# Estimates from a network trained on simulations

compound & space group & functional & result \\
\hline
KBa7Fe2Ti3Nb3O24 & R3m & ML-PBEsol+U & high-frequency dielectric constant 6.32 \\
C12H16Br2MnN8 & C2/c & ML-r2SCAN meta-GGA & high-frequency dielectric constant ε∞ (r2SCAN) 2.85 \\
Ca3GeSe4 & I4/mmm & ML-r2SCAN meta-GGA & high-frequency dielectric constant ε∞ (r2SCAN) 9.1 \\
Pb2AuInS4 & Fmm2 & ML-r2SCAN meta-GGA & high-frequency dielectric constant ε∞ (r2SCAN) 9.5 \\
LuCu2O4 & C2/c & ML-r2SCAN and HSE06 & high-frequency dielectric constant 6.11 \\
KGeF3 & P21/m & ML-HSE06 hybrid DFT & high-frequency dielectric constant 2.34 \\
NiV(PO4)2 & P21/m & ML-HSE06 hybrid DFT & high-frequency dielectric constant 3.60 \\
Au2SnMoS6 & C2/m & ML-r2SCAN meta-GGA & high-frequency dielectric constant ε∞ (r2SCAN) 10.1 \\
SrCaY2Bi2O8 & P1 & ML-HSE06 hybrid DFT & high-frequency dielectric constant 4.12 \\
Ga6UO12 & R-3 & ML-r2SCAN meta-GGA & high-frequency dielectric constant 4.47 \\
YBi2O4I & P4/mmm & ML-r2SCAN meta-GGA & high-frequency dielectric constant 5.96 \\
Bi2MnNiO6 & P1 & ML-HSE06 hybrid DFT & high-frequency dielectric constant 6.82 \\
Al4C2SeO & I-4 & ML-HSE06 hybrid DFT & high-frequency dielectric constant 5.73 \\
Ba10Ca5Gd2B3N15 & P-1 & ML-HSE06 hybrid DFT & high-frequency dielectric constant 5.48 \\
ScGe3N5 & P63/mmc & ML-r2SCAN meta-GGA & high-frequency dielectric constant 5.89 \\
Ba2TiF6 & P42mc & ML-r2SCAN+U and HSE06 & high-frequency dielectric constant 2.45 \\
Y2(SeO4)3 & R-3c & ML-r2SCAN meta-GGA & high-frequency dielectric constant ε∞ (r2SCAN) 2.47 \\
Tl2ZrO3 & P21/m & ML-r2SCAN meta-GGA & high-frequency dielectric constant ε∞ (r2SCAN) 6.06 \\
BiTaO4 & P2/c & ML-r2SCAN meta-GGA & high-frequency dielectric constant 5.66 \\
TbZn(C2O4)(TiO4)·H2O & C2/m & ML-HSE06 hybrid DFT & high-frequency dielectric constant 3.17 \\
DyTaO4 & Pnna & ML-r2SCAN meta-GGA & high-frequency dielectric constant ε∞ (r2SCAN) 4.44 \\
LiLaCu2O4 & I4/mmm & ML-HSE06 hybrid DFT & high-frequency dielectric constant 5.36 \\
RbCeHgO3 & P-1 & ML-r2SCAN meta-GGA & high-frequency dielectric constant ε∞ (r2SCAN) 4.07 \\
Ca4TiSnMo2O12 & P31 & ML-r2SCAN+U and HSE06 & high-frequency dielectric constant 5.06 \\
Ca2Ag3RuO6 & C2/m & ML-HSE06 hybrid DFT & high-frequency dielectric constant 5.44 \\
Ni2CoSiO5 & C2/m & ML-HSE06 hybrid DFT & high-frequency dielectric constant 3.72 \\
K2Na2OBr2 & I4/mmm & ML-r2SCAN meta-GGA & high-frequency dielectric constant ε∞ (r2SCAN) 2.63 \\
Ba3SeRu2O9 & C2/m & ML-HSE06 hybrid DFT & high-frequency dielectric constant 5.81 \\
KBaAuTe & P4/nmm & ML-HSE06 hybrid DFT & high-frequency dielectric constant 6.43 \\
InAsS2 & Pbcm & ML-r2SCAN meta-GGA & high-frequency dielectric constant 8.6 \\
LiLa4AuO8 & Cmmm & ML-r2SCAN meta-GGA & high-frequency dielectric constant 4.68 \\
SeMo2O8 & P-1 & ML-PBEsol+U & high-frequency dielectric constant 5.32 \\